Estimates, from a fitted model

compound | ML-estimated thermal conductivity [W/mK]
CuCr₁.₃Sn₀.₇S₄ is 1.35
V₁.₁Se₀.₆₆Te₁.₃₄ is 2.70
Br8 Nb1 Rb3 is 0.444
Al1 Eu1 In2 Se6 is 0.79
Ge3 Se12 Te7 Zr2 is 0.81
B6 Ba3 F28 K1 Nd1 is 1.46
Mn2 Si12 Zr1 is 10.7
Ag3 Gd3 Sb4 is 1.35
Ba1 Bi1 Ca1 F1 Se3 (No. 129) is 0.72
Cr5 In2 Sb6 (No. 55) is 3.08
Mg0.05Zn0.95Se is 7.4
ordered Zn₂Sn₀.₇₅Ge₀.₂₅ is 26.8
Tb₀.₀₂MgTi₀.₀₅Si₀.₉₅N₂O₀.₀₃ is 13.9
Zr₀.₆₄Y₀.₃₆O₁.₉₂₆ is 2.86
ZnSnP0.3As1.7 (I-42d) is 2.64
As1 Sb3 Zn3 is 1.82